Estimates, from a fitted model

For each compound: ML-estimated work function Φ [eV]; ML-estimated enthalpy of formation [eV/atom]; ML-estimated volume per atom [Å³]; ML-estimated bulk modulus K [GPa]; ML-estimated linear thermal expansion coefficient [10⁻⁶ K⁻¹]
Ba2 Cu2 Rh1 S12, 4.92 -0.76 22.2 39.5 15
Al1 B6, 4.81 -0.02 8.38 172 7.4
NaGaHg2Pt4Se8, 5.21 -0.47 22.7 58 11
SnH5CF3N2, 5.08 -0.94 10.76 14.9 27
Ga0.38Ge1.5Li0.5N3Zn0.62, 5.32 -0.48 11.44 152 6.0
Bi2TeRu3Se8, 5.08 -0.40 22.4 66 12
O6 Pt1 Si2, 6.53 -2.21 10.79 117 6.7
Ag2 Nb1, 4.43 0.13 16.94 138 12
Dy2Mg0.9Zr0.1Ge2, 3.73 -0.82 22.1 80 13
ordered ZrGe0.5Si0.5, 3.89 -0.95 18.07 138 9
Os1 Se1 Ta1, 4.69 -0.39 17.36 131 7.8
Tm2.44Mn2.56Si4, 4.00 -0.69 16.37 124 12
monoclinic Ca1 S3 Sb1 (No. 12), 4.73 -1.09 24.7 35.3 15
CeSi0.3B0.7Pt3, 4.01 -0.93 16.45 158 10
ZrC0.9009Si0.0091, 3.83 -1.06 13.39 218 7.1
Al0.67Ga0.33As, 4.88 -0.54 22.7 75 5.1